Calculated results with some random noise added

When Nb on the Zr site next to substitutional Sc on the Zr sublattice in monoclinic ZrO2 in P21/c is calculated with approximate HSE06, the stabilization energy of the pair in Nb_Zr(-1) + Sc_Zr(-1) → Nb_Zr–Sc_Zr(-2) is -0.36 eV.